Estimates for ideal, clean interfaces

When a F-43m TiPtSn (110)/F-43m BN (110) stack is calculated with ML-predicted r2SCAN+rVV10, the separation work is 1.44 J/m².
We ran ML-predicted r2SCAN+rVV10 on the C54-structured TiSi2 (010)/Ce (111) interface (remark: this method has passed no lab check, and failed one on pairs that react) and found that its ideal work of separation (W_sep) is 2.94 J/m².
We ran ML-predicted r2SCAN+rVV10 on a Pm-3m YPd3 (110)/Fm-3m Ir (111) stack and found that its separation work is 3.67 J/m².
When a Fm-3m Ir (110)/R-3m Bi4Te3 (10-14) stack is calculated with ML-predicted r2SCAN+rVV10 (remark: this method failed a lab check: work of separation), the separation work is 2.74 J/m².
When the Ti-terminated Ti5Si3 (0001)/Ir (111) interface is calculated with ML-predicted r2SCAN+rVV10 (remark: this method has passed no lab check, and failed one on pairs that react), the ideal work of separation (W_sep) is 4.99 J/m².
When a Fm-3m Na2S (110)/P4_2/mnm SnO2 (100) stack is calculated with ML-predicted r2SCAN+rVV10, the separation work is 1.06 J/m².
When an I4_1/amd YPO4 (100)/Pnma SrY2O4 (100) stack is calculated with ML-predicted r2SCAN+rVV10, the separation work is 1.02 J/m².
When a Pnma ThSe2 (001)/Cmc2_1 Rb2Se3 (110) stack is calculated with ML-predicted r2SCAN+rVV10, the separation work is 0.81 J/m².
When P63/mmc Ti3Al(0001) on P63/mmc Na3As(0001) is calculated with ML-predicted r2SCAN+rVV10 (remark: this method failed a lab check: work of separation), the separation work is 1.18 J/m².
When a Pm-3m CoAl (110)/Cmcm Zr3AlN (010) stack is calculated with ML-predicted r2SCAN+rVV10, the separation work is 4 J/m².
We ran ML-predicted r2SCAN+rVV10 on a P6_3/mmc Mg (0001)/R-3m Bi2Te3 (0001) stack (remark: this method failed a lab check: work of separation) and found that its separation work is 0.57 J/m².
We ran ML-predicted r2SCAN+rVV10 on a Pm-3m NdZn (110)/R-3m RbSmO2 (10-14) stack (remark: this method failed a lab check: work of separation) and found that its separation work is 1.2 J/m².